Estimates, from a fitted model

# ML-estimated thermionic work function [electron volts]; ML-estimated bulk modulus B [GPa]; ML-estimated θ_D [K]
BiSbTeSe1.2S0.8: 5.2, 40.0, 175
SrCa3O: 2.9, 31.2, 268
Li2CI6: 4.8, 10.4, 110
P0.99Te0.01: 4.4, 24.0, 307
Ba0.9Fe0.1: 2.5, 9.2, 98.2
MnSe0.26S0.74: 4.6, 55, 257
cubic TlAg3 [Fm-3m]: 4.3, 78, 154
Sc2SiIr3: 4.1, 219, 338
La0.9Sr0.1B6: 2.6, 171, 754
Ni0.95Co0.05: 5.1, 191, 470
monoclinic FeInSe3 [Cc]: 4.9, 36.2, 188
SrCdGe: 3.2, 48.6, 246
Sn2Sr: 3.8, 36.8, 210
SiAu2: 4.9, 132, 189
PdCuS2: 5.4, 91, 267
Ni0.6Pt0.4: 5.1, 222, 335